Estimates for ideal, clean interfaces

compound & functional & remark & interface separation energy [J/m2] \\
\hline
orthorhombic ZrPtGe (100) covered by fcc Ni (100) & surrogate r²SCAN+rVV10 & - & 4.06 \\
bcc Li (111) covered by cubic TmAu (100) & surrogate r²SCAN+rVV10 & - & 2.02 \\
fcc Ag (111) covered by L12 HfIr$_{3}$ (111) & surrogate r²SCAN+rVV10 & - & 3.36 \\
tetragonal Mn$_{2}$Au (001) covered by tetragonal Zr$_{5}$Te$_{4}$ (110) & surrogate r²SCAN+rVV10 & - & 1.67 \\
rhombohedral RbLaSe$_{2}$ (0001) covered by rhombohedral CdCl$_{2}$ (0001) & surrogate r²SCAN+rVV10 & - & 0.15 \\
tetragonal CuGaSe$_{2}$ (101) covered by orthorhombic SiSe$_{2}$ (010) & surrogate r²SCAN+rVV10 & - & 0.41 \\
tetragonal SrCu$_{2}$O$_{2}$ (100) covered by orthorhombic FeP$_{2}$ (001) & surrogate r²SCAN+rVV10 & - & 1.53 \\
R-3m SrCeN2(10-14) on I4/mmm Ca4P2O(001) & surrogate r²SCAN+rVV10 & - & 0.87 \\
cubic Mg$_{2}$Sn (110) covered by NiAs-type RhTe (10-10) & surrogate r²SCAN+rVV10 & this method failed a lab check: work of separation & 0.89 \\
Pmn21 WTe2(001) on C2/m TaSb2(10-1) & surrogate r²SCAN+rVV10 & - & 0.33 \\
I41/amd Sn(101) on Pnma Ca3SiO(110) & surrogate r²SCAN+rVV10 & this method failed a lab check: work of separation & 1.35 \\
cubic GaP (110) covered by L21 Co$_{2}$FeAl (100) & surrogate r²SCAN+rVV10 & this method failed a lab check: work of separation & 3.13 \\
cubic FeCo (110) covered by antifluorite Ir$_{2}$P (110) & surrogate r²SCAN+rVV10 & - & 4.51 \\
R32 Ni3Se2(11-20) on Pnma Sb2Se3(100) & surrogate r²SCAN+rVV10 & this method failed a lab check: work of separation & 1.55 \\
I41md NbP(001) on R-3c FeBO3(10-14) & surrogate r²SCAN+rVV10 & this method failed a lab check: work of separation & 2.65 \\
Im-3m Ra(100) on Pnma GeSe(001) & surrogate r²SCAN+rVV10 & this method failed a lab check: work of separation & 1.53 \\